Output of a DFT surrogate for known or invented materials (not simulated directly)

| Crystal | Space group | System | Theory | Lattice heat conductivity [W m⁻¹ K⁻¹] |
|---|---|---|---|---|
| NaEr(SO4)2 | P21/m, No. 11 | evaluated at temperature T = 300 K | ML-r2SCAN | 1.62 |
| MgZr2InSn4NO13 | P21/m | at 300 K | ML-r2SCAN | 6.8 |